Surrogate-model predictions for real and hypothetical materials (not simulated directly).

ML-r2SCAN with HSE06 band edges run on rhombohedral Cs2AgAl3F12 (#166), V_Ag center (remark: further charges may be stable) finished: transition level above valence band (0/-1) = 2.0 eV
ML-r2SCAN with HSE06 band edges run on DyPtSb (F-43m), Sn on Sb's site (remark: further charges may be stable; 4f levels left out) finished: transition level above valence band (0/-1) = 0.0 eV
ML-DD-RSH-CAM run on orthorhombic Ag3NbSe2S2 (#35), V_S center (remark: further charges may be stable) finished: transition level above valence band (0/-1) = 2.7 eV
ML-HSE06 run on orthorhombic BeSnAsP (#24), In_Sn center (remark: further charges may be stable) finished: transition level above valence band (0/-1) = 0.0 eV
ML-HSE06 run on BaSiO3 (C2/c), interstitial Si (remark: further charges may be stable) finished: transition level above valence band (0/-1) = 5.2 eV
ML-HSE06 run on monoclinic AuGaS2 (#9), vanadium incorporated on the Ga sublattice (remark: further charges may be stable) finished: transition level above valence band (0/-1) = 1.5 eV
ML-HSE06 run on Mo2S9 (P-1), C on S's site (remark: further charges may be stable) finished: transition level above valence band (0/-1) = 1.2 eV
ML-r2SCAN+rVV10 with HSE06 band edges run on monoclinic CaLaAgTe3 (#11), Ca_La center (remark: further charges may be stable) finished: transition level above valence band (0/-1) = 0.0 eV
ML-HSE06 run on Y2TiO5 (Pnma), V on Ti's site (remark: further charges may be stable) finished: transition level above valence band (0/-1) = 3.7 eV
ML-r2SCAN+rVV10 with HSE06 band edges run on Mg3TeSe2 (Cc), P on Se's site (remark: further charges may be stable) finished: transition level above valence band (0/-1) = 1.0 eV
ML-DD-RSH-CAM run on 6H-perovskite Ba3MgSb2O9, Y_Mg center (remark: further charges may be stable) finished: transition level above valence band (0/-1) = 5.9 eV
ML-DD-RSH-CAM run on La2Ag2O2TeSe (P4mm), Zr on La's site (remark: further charges may be stable) finished: transition level above valence band (0/-1) = 2.3 eV
ML-DD-RSH-CAM run on tetragonal AgCuAl2Se4 (#82), V_Cu center (remark: further charges may be stable) finished: transition level above valence band (0/-1) = 0.2 eV
ML-HSE06 run on orthorhombic aluminum niobate (#30), Sb_Nb center (remark: further charges may be stable) finished: transition level above valence band (0/-1) = 4.2 eV
ML-PBE0 run on tetragonal silica (#136), Ge_Si center (remark: further charges may be stable) finished: transition level above valence band (0/-1) = 6.4 eV
ML-HSE06 run on triclinic CAS2 (#2), N_O center (remark: further charges may be stable) finished: transition level above valence band (0/-1) = 3.3 eV
ML-HSE06 run on tetragonal Ca5Sb3F (#140), H_i center (remark: further charges may be stable) finished: transition level above valence band (0/-1) = 0.1 eV
ML-DD-RSH-CAM run on cubic ZnBe3Se4 (#215), vanadium incorporated on the Be sublattice (remark: further charges may be stable) finished: transition level above valence band (0/-1) = 3.5 eV
ML-r2SCAN+rVV10 with HSE06 band edges run on SnF4 (I4/mmm), Y on Sn's site (remark: further charges may be stable) finished: transition level above valence band (0/-1) = 2.5 eV
ML-r2SCAN with HSE06 band edges run on monoclinic ZnMo2O7 (#4), Li_Zn center (remark: further charges may be stable) finished: transition level above valence band (0/-1) = 1.4 eV
ML-DD-RSH-CAM run on rhombohedral barium hexafluorosilicate (#166), Cr_Si center (remark: further charges may be stable) finished: transition level above valence band (0/-1) = 4.6 eV
ML-HSE06 run on cubic gallium arsenide (#216), V_As center (remark: further charges may be stable) finished: transition level above valence band (0/-1) = 1.0 eV
ML-r2SCAN with HSE06 band edges run on monoclinic SrCaBi2O5 (#5), V_Bi center (remark: further charges may be stable) finished: transition level above valence band (0/-1) = 1.0 eV
ML-HSE06 run on monoclinic SrScRhS4 (#14), Sb_S center (remark: further charges may be stable) finished: transition level above valence band (0/-1) = 0.9 eV
ML-HSE06 run on trigonal YSc2N3 (#164), Eu_Y center (remark: further charges may be stable) finished: transition level above valence band (0/-1) = 0.8 eV
ML-HSE06 run on tetragonal Ga2GeS (#122), Ge_S center (remark: further charges may be stable) finished: transition level above valence band (0/-1) = 0.4 eV
ML-r2SCAN with HSE06 band edges run on orthorhombic Nb2Pd3Se8 (#55), W_Nb center (remark: further charges may be stable) finished: transition level above valence band (0/-1) = 1.2 eV
ML-HSE06 run on monoclinic Li4Ca2MgSi2N6 (#12), Ag_Ca center (remark: further charges may be stable) finished: transition level above valence band (0/-1) = 1.3 eV
ML-r2SCAN+rVV10 with HSE06 band edges run on rhombohedral Bi2FeTe4 (#166), Fe_Bi center (remark: further charges may be stable) finished: transition level above valence band (0/-1) = 0.4 eV
ML-r2SCAN with HSE06 band edges run on orthorhombic HgP2 (#33), Ge_P center (remark: further charges may be stable) finished: transition level above valence band (0/-1) = 0.4 eV
ML-r2SCAN+rVV10 with HSE06 band edges run on monoclinic Mo3W2S10 (#5), Mo_S center (remark: further charges may be stable) finished: transition level above valence band (0/-1) = 0.9 eV
ML-HSE06 run on orthorhombic SrCuScSe2S (#63), P_S center (remark: further charges may be stable) finished: transition level above valence band (0/-1) = 0.2 eV